Formula, Space group, System, Functional, Remark, Result
cubic K₃Co₄As₄, "I-43m, no. 217", -, ML-HSE06, -, estimated bandgap energy 0.00 eV
NbI4, C2/m, -, ML-r2SCAN+rVV10, -, "κL (avg., isotopically pure, 300 K, r2SCAN-BTE) 1.36 W/(m·K)"
trigonal NaAgO₂F, "P3₁21, no. 152", (10-10) facet, ML-r²SCAN, -, specific surface energy 0.37 J m-2
Re(0001) on TaSi2(10−11) (C40 structure), -, -, ML-r2SCAN+rVV10, this method failed a lab check, work of separation 4.37 J m-2
triclinic Sc₁₇OsMo₃O₃₆, "P1, no. 1", -, ML-HSE06, -, estimated bandgap energy 1.69 eV
tetragonal EuSi₂ (europium disilicide), "I4₁/amd, no. 141", -, ML-r²SCAN, -, room-temperature resistivity 33.8 micro-ohm cm
"interface of AlAs with Hg₀.₄₃₇₅Zn₀.₅₆₂₅S₀.₄₃₇₅Se₀.₄₃₇₅Te₀.₁₂₅, (110) orientation, at the in-plane lattice constant of Al₀.₆₈₇₅Ga₀.₃₁₂₅As", -, -, ML-HSE06+SOC, this method failed a lab check, conduction band lineup (Hg₀.₄₃₇₅Zn₀.₅₆₂₅S₀.₄₃₇₅Se₀.₄₃₇₅Te₀.₁₂₅ measured from AlAs) -0.92 eV
orthorhombic RuTi₂, "Cmcm, no. 63", -, ML-PBEsol, -, room-temperature resistivity 22.5 micro-ohm cm